Machine-learning estimates, not calculations

crystal, symmetry, case, functional, remark, result
wurtzite AlN, -, 0 state of diffusing Ru interstitials, estimated r2SCAN, -, diffusion barrier 1.65 eV
beta-Ga2O3, C2/m, Te substituting for O in the first coordination shell of Sn on the Ga sublattice, ML-estimated HSE06, -, binding energy (positive if they attract) (Sn_Ga(+1) + Te_O(+2) → Sn_Ga–Te_O(+3)) -0.98 eV
polar orthorhombic HfO2, -, K_i-O_i complex, surrogate HSE06, -, "complex binding energy, K_i(+1) + O_i(+1) → K_i–O_i(+2) 0.04 eV"
diamond cubic Si, Fd-3m, extra Fe atom between lattice sites adjacent to interstitial Li, ML-predicted HSE06, -, equilibrium binding energy at the conduction band's bottom 0.17 eV
fluorite CaF2, -, Na on Ca's site next to Se on F's site, ML-estimated HSE06, -, binding energy (positive if they attract) (Na_Ca(-1) + Se_F(0) → Na_Ca–Se_F(-1)) 0.5 eV
zinc-blende CdTe, -, diffusing S interstitials [0], estimated r2SCAN, -, rate-limiting migration barrier 0.57 eV
cubic ZnTe, -, Si_Te-V_Zn pair, ML-HSE06, shallow levels aren't counted, thermodynamic 0/-1 level above the valence band 0.59 eV
4H-SiC, -, nearest-neighbour pair of one P atom in place of a host C atom and S on the Si sublattice, ML-estimated HSE06, -, Fermi-level-dependent binding energy at the conduction band's bottom 1.12 eV